README: all listed values are machine-learned estimates of what the stated method would give and should not be cited as calculations or measurements. Some random noise has been added.

Method: ML-HSE06; property: neutral-pair binding energy (positive when the pair is more stable than its separate neutral parts); structure: Ti substituting for Ga and the Ba-on-Ga substitution on neighbouring sites in zinc-blende GaAs; value: about 2.0 eV.
The complex binding energy (sum of the two neutral formation energies minus that of the neutral pair) for one Se atom in place of a host O atom directly beside the Na interstitial in fluorite CeO2, according to ML-HSE06, is -0.2 eV.
Within ML-HSE06, the binding energy (separated minus paired, all defects neutral) for Pt at an interstitial site and an extra Cl atom between lattice sites side by side in La2O3 comes to 3.6 eV.
The ML-HSE06 number for the binding energy (drop in energy from two distant neutral defects to one neutral pair) of a pair of adjacent defects in Sc2O3 (Ia-3) comprising the Sn-on-Sc substitution and one Bi atom in place of a host Sc atom is 0.6 eV.
The short answer is that the ML-HSE06 association energy (energy released on pairing, with all species neutral) for one Cu atom in an interstitial position and an interstitial W atom in adjacent positions in the TiO2 (P42/mnm) lattice is -0.09 eV.
Note on the first-neighbour pair formed by a single As atom replacing La and Bi occupying one La site in hexagonal La2O3 (remark: all defects neutral): defect-defect binding energy with ML-HSE06 is 0.4 eV.
Checked the ML-HSE06 binding energy (neutral pair relative to its separate neutral parts, positive if bound) for the nearest-neighbour configuration of P substituting for O and Ca occupying one Ti site in anatase TiO2 and got 2.0 eV.
For an interstitial Li atom and the Au_Be substitutional defect in adjacent positions in the BeO (P63mc) lattice, the pair dissociation energy (energy needed to split the neutral pair into isolated neutral defects) expected from ML-HSE06 is about 6.3 eV.
Note that the ML-HSE06 defect-defect binding energy for the Mg-on-Si substitution next to the Ag_i defect in 4H-SiC (remark: all defects neutral) is 5.06 eV.
At the ML-HSE06 level, the binding energy (cost of moving the two defects far apart, all species neutral) for Pt occupying one Sc site as a nearest neighbour of Ba at a site normally held by Sc in Sc2O3 (Ia-3) is about 0.5 eV.
In the ML-HSE06 description of the Fe interstitial as a nearest neighbour of a single Ti interstitial in bulk 2H-WSe2 (remark: all defects neutral), the binding energy is 1.8 eV.
Using ML-HSE06, we find that the binding energy (separated minus paired, all defects neutral) for interstitial Pd as a nearest neighbour of the Te_S substitutional defect in zinc-blende ZnS is 0.5 eV.
Property: neutral binding energy (referenced to the two isolated neutral defects, positive if pairing is favoured); system: the Pt_i defect next to Cr at an interstitial site in La2O3; ML-HSE06 value: 1.2 eV.
The ML-HSE06 prediction for the binding energy (cost of moving the two defects far apart, all species neutral) of the Pd interstitial as a nearest neighbour of Ba on the W sublattice in bulk 2H-WSe2 is 1.69 eV.
Entry for the first-neighbour pair formed by an added Mo atom on top of the layer and one Ta atom adsorbed on the sheet in monolayer MoS2: ML-HSE06 pair binding energy (energy of the isolated neutral defects minus that of the neutral pair) = about 0.6 eV.
We consider a single Ca atom replacing Ga paired with Si at a site normally held by As at nearest-neighbour distance in zinc-blende GaAs, for which the ML-HSE06 pair binding strength (energy by which the neutral pair lies below its separate neutral constituents) is 0.27 eV.
As for Co on the Zn sublattice immediately neighbouring Na on the Zn sublattice in ZnS (F-43m) (remark: all defects neutral), the defect-defect binding energy with ML-HSE06 comes out at 3.11 eV.
[ML-HSE06] The pair binding strength (energy by which the neutral pair lies below its separate neutral constituents) for interstitial Ti immediately neighbouring substitutional S on the O site in anatase TiO2 is 0.3 eV.
